Surrogate-model predictions

| Compound | Theory | Remark | Work of separation [J/m²] |
|---|---|---|---|
| NbN(110) (rock salt structure) covered by La(111) | ML-predicted r2SCAN+rVV10 | this method has passed no lab check, and failed one on pairs that react | 3.31 |
| cubic CdS(110) deposited on tetragonal ZnSnP₂(110) | ML-predicted r2SCAN+rVV10 | - | 1.51 |
| hexagonal Tc(101̄0) deposited on tetragonal Th₂N₂Te(101) | ML-predicted r2SCAN+rVV10 | this method failed a lab check: work of separation | 1.66 |
| MoSi2-type TaNi₂(001) deposited on monoclinic Y₂Si₂O₇(110) | ML-predicted r2SCAN+rVV10 | this method failed a lab check: work of separation | 1.37 |
| cubic InSb(100) deposited on cubic KZnF₃(100) | ML-predicted r2SCAN+rVV10 | - | 0.6 |
| P-31c Ti6O(0001) on P63/mmc Cr2AlC(0001) | ML-predicted r2SCAN+rVV10 | - | 5.83 |
| η′-Cu₆Sn₅(110) deposited on tetragonal Mn₂Au(103) | ML-predicted r2SCAN+rVV10 | - | 2.11 |
| orthorhombic LaRh(001) deposited on tetragonal Pb₂ZrTiO₆(110) [perovskite (100)] | ML-predicted r2SCAN+rVV10 | this method failed a lab check: work of separation | 2.09 |
| trigonal Te(101̄0) deposited on tetragonal NiF₂(110) | ML-predicted r2SCAN+rVV10 | - | 0.28 |
| orthorhombic CoB(110) deposited on hexagonal YCuO₂(112̄0) | ML-predicted r2SCAN+rVV10 | this method failed a lab check: work of separation | 2.26 |
| tetragonal AgInS₂(110) deposited on trigonal CaMg₂N₂(101̄1) | ML-predicted r2SCAN+rVV10 | - | 0.81 |
| tetragonal CuAu(101) deposited on fcc Pt(111) | ML-predicted r2SCAN+rVV10 | - | 3.41 |